Approximate values from a learned model for materials that may not exist.

monoclinic Ti6N5 [C2/m, #12]
functional: ML-r2SCAN meta-GGA
plasma frequency: 3.5 eV

Ba3 In2 O6 [I4/mmm], Tb atom occupying an In lattice site, at the defect's most favorable μ limit
functional: ML-r²SCAN with HSE06 band edges
remark: further charges may be stable
formation energy with Fermi level in mid gap: 0.1 eV

monoclinic TiNb6Mn2 [C2/m, #12]
functional: ML-r²SCAN+rVV10
predicted band gap: 0.0 eV

cubic PdCu3(110)/hexagonal GaN(10-10) interface, lattice match 3
functional: ML-r²SCAN+rVV10 with HSE06 band edges
remark: this method failed a lab check
electron barrier: 1.5 eV

cubic ordered MgTe0.125S0.875 [F-43m, #216], neutral vacancy on the sulfur sublattice (V_S), S-rich
functional: ML-r2SCAN meta-GGA
formation energy: 4.8 eV

rhombohedral Tb3Ga12Ni3B2Pd12 [R3m, #160], neutral vacancy on the nickel sublattice (V_Ni), Ni-rich
functional: ML-r2SCAN meta-GGA
formation energy: 1.0 eV

tetragonal Ti5Se4(110)/orthorhombic Ca2Si(001) junction
functional: ML-r²SCAN+rVV10
remark: this method failed a lab check
work of separation: 1.0 J/m²

trigonal Ba3Te2S [P3m1, #156]
functional: ML-HSE06 with spin-orbit coupling where it matters, over all directions
electron effective mass: 0.4 m_e

orthorhombic V12PtIn3(001) slab [Pmmm, #47]
functional: ML-BEEF-vdW, on RPBE's structures
adsorption energy of OH by BEEF-vdW: -1.8 eV

Ca4Mg6CuSn6Pd [P-62m]
functional: ML-r2SCAN meta-GGA
bulk modulus: 51 GPa

amorphous Si39Li34W17Ga10 oxide
functional: ML-r2SCAN meta-GGA
remark: a learned potential made the glass
static dielectric constant: 6.9

a-In6Ga5S89 (at.%)
functional: ML-r²SCAN with HSE06's shift
remark: a learned potential made the glass; this method failed a lab check
predicted Tauc gap: 2.1 eV

tetragonal Zn3Cu14Pd21Rh5(100) slab [P4/m, #83]
functional: an ML model of the study of adsorption in HSE06 (starting from r²SCAN+rVV10's structures)
adsorption energy of CO by HSE06: -2.0 eV

fluorite CaF2(110) deposited on trigonal HfS2(0001)
functional: ML-r²SCAN+rVV10 with HSE06 band edges
valence offset (film less substrate): -2.0 eV

La6In2Al [P-62m]
functional: ML-r2SCAN meta-GGA
shear modulus: 17 GPa

As(01-12) contact to 1L BiOBr
functional: ML-r²SCAN+rVV10
unrelaxed work of separation: 0.3 J/m²

monoclinic TlAgBiCl6 [C2, #5]
functional: ML-r²SCAN+rVV10
hole mass: 4 m_e

trigonal Ga8CrV7O24(01-12) slab [P-3m1, #164], from the bulk band edges
functional: ML-r²SCAN+U
ionization potential: 4.8 eV

A15 W, isolated Mg impurity
functional: ML-r2SCAN meta-GGA
heat of solution from its element: 1.4 eV

cubic Ba2Si3S6(TeS3)2(100) slab [P213, #198]
functional: ML-r2SCAN meta-GGA
ionization potential: 5.8 eV

tetragonal Ba2US6 [P42/nmc, #137]
functional: ML-r²SCAN+rVV10
electron effective mass: 6 m_e

face-centered cubic Pt, isolated Ti impurity
functional: ML-r2SCAN meta-GGA
heat of solution from its element: -4.1 eV

Si0.8125Ge0.1875/GaAs0.875P0.125 on GaAs(110)
functional: ML-HSE06+SOC
remark: this method failed a lab check
hole barrier from the first layer into the second: 0.1 eV

orthorhombic LiVZnGa2O7 [C2221, #20]
functional: ML-r2SCAN meta-GGA
hole mass: 4 m_e